Estimated by a model fitted to DFT

We ran estimated r2SCAN+rVV10 on P3121 AlAsO4(0001) on R-3m Ba3V2O8(0001) and found that its work of separation is 1.3 J/m².
When the Zr(0001)–KCl(110) interface is calculated with estimated r2SCAN+rVV10 (remark: this method failed a lab check: a work of adhesion's change between two substrates), the work of separation is 0.9 J/m².
We ran estimated r2SCAN+rVV10 on the HfC(100)/Ni$_{2}$Si(100) interface and found that its work of separation is 3.5 J/m².
We ran estimated r2SCAN+rVV10 on the hexagonal Co(0001)/MoSi$_{2}$(101) interface and found that its work of separation is 4.3 J/m².
When P63/mmc NiAs(10-11) on Pm-3m ZrRu(100) is calculated with estimated r2SCAN+rVV10, the work of separation is 3.8 J/m².
When the Fe(110)/SrCaGe(100) interface is calculated with estimated r2SCAN+rVV10 (remark: this method failed a lab check: work of separation), the work of separation is 1.2 J/m².
When the RbO(001)/BaZrO$_{3}$(110) interface is calculated with estimated r2SCAN+rVV10, the work of separation is 0.3 J/m².
When the LaPb$_{3}$(110)/Al(111) interface is calculated with estimated r2SCAN+rVV10, the work of separation is 1.3 J/m².
When the ZrSi$_{2}$(021)/TiC(100) interface is calculated with estimated r2SCAN+rVV10, the work of separation is 2.4 J/m².
When Fm-3m BaO(100) on P63mc PbI2(0001) is calculated with estimated r2SCAN+rVV10, the work of separation is 0.2 J/m².
We ran estimated r2SCAN+rVV10 on Pm-3m HoRh(100) on I4/mcm CuAl2(101) and found that its work of separation is 4.1 J/m².
We ran estimated r2SCAN+rVV10 on the Zr$_{3}$AlN(001)/BeTe(110) interface (remark: this method failed a lab check: work of separation) and found that its work of separation is 1.3 J/m².
We ran estimated r2SCAN+rVV10 on Pm-3n V3Sn(100) on Pm-3m YbHg(110) and found that its work of separation is 2.2 J/m².
When P4/mmm CoPt(001) on R-3m TlBiTe2(01-12) is calculated with estimated r2SCAN+rVV10 (remark: this method failed a lab check: work of separation), the work of separation is 2.2 J/m².
We ran estimated r2SCAN+rVV10 on the Nb$_{3}$Se$_{4}$(11-20)/Pt$_{2}$Ge$_{3}$(100) interface and found that its work of separation is 1.3 J/m².
We ran estimated r2SCAN+rVV10 on the GeS(100)/hexagonal CdS(10-10) interface and found that its work of separation is 0.4 J/m².
When the NbIr(110)/Ti$_{5}$Si$_{3}$(10-11) interface is calculated with estimated r2SCAN+rVV10, the work of separation is 4.7 J/m².
When the Sr$_{2}$ZnN$_{2}$(001)/ThO$_{2}$(110) interface is calculated with estimated r2SCAN+rVV10, the work of separation is 1.7 J/m².
When the Ni$_{3}$P(101)/hexagonal C(0001) interface is calculated with estimated r2SCAN+rVV10, the work of separation is 0.6 J/m².
We ran estimated r2SCAN+rVV10 on the Ni$_{3}$Si(111)/LaPd$_{3}$(111) interface and found that its work of separation is 3.1 J/m².
When Fm-3m Ag(110) on Pnma SnSe(100) is calculated with estimated r2SCAN+rVV10 (remark: this method failed a lab check: work of separation), the work of separation is 1 J/m².
When Pnma PdGe(011) on Pmmn Ag3Sn(100) is calculated with estimated r2SCAN+rVV10, the work of separation is 1.7 J/m².
When the AgAlSe$_{2}$(101)/MgSiAs$_{2}$(101) interface is calculated with estimated r2SCAN+rVV10, the work of separation is 1 J/m².
We ran estimated r2SCAN+rVV10 on the Ni(100)/LuPO$_{4}$(110) interface (remark: this method failed a lab check: work of separation) and found that its work of separation is 1 J/m².